Estimates from a network trained on simulations for real and hypothetical materials (not first-principles results).

- Sc3In3Ga15BiPd15 in Cm: ML-r2SCAN estimated band gap 0.0 eV
- Pt6ZrSi in Pmmm: ML-r2SCAN plasma frequency 2.1 eV
- amorphous ZrSiGeBOx (Zr:Si:Ge:B = 35:27:25:13): ML-r2SCAN+rVV10 (remark: a learned potential made the glass) density 3.7 g/cm³
- Ge0.1875Si0.8125/Sn0.0625Si0.9375 interface, coherently strained to (001)-oriented Si0.03125Ge0.96875: ML-HSE06 + spin-orbit coupling (remark: this method failed a lab check) hole barrier from the first layer into the second 0.0 eV
- NiCuZn4 in C2/m: ML-PBEsol shear modulus 43 GPa
- Ba8Ca2Se10O29 in Iba2, temperature: 300: ML-r2SCAN mean lattice thermal conductivity with one isotope of each element at 300 K by the Boltzmann equation in r2SCAN 0.7 W/(m K)
- Hf2ScAu in P4mm: ML-r2SCAN plasma frequency 3.6 eV
- ordered Sr0.5Ca1.5Ge in Pmc2_1: ML-r2SCAN mean electron effective mass 0.26 electron masses
- Mg3Be in contact with a-HfO2: ML-r2SCAN (remark: a learned potential made the glass) unrelaxed work of separation 2.0 J/m²
- amorphous Sn–Mg–Te (23 at.% Sn, 18 at.% Mg and 59 at.% Te): ML-r2SCAN+rVV10 (remark: a learned potential made the glass) formation energy -0.3 eV/atom
- Li12Al3Ga9Te26Se8 in P4: ML-r2SCAN estimated band gap 1.3 eV
- largely disordered Sc3Os on amorphous ZrO2: ML-r2SCAN (remark: a learned potential made the glass; this method failed a lab check) effective work function 3.5 eV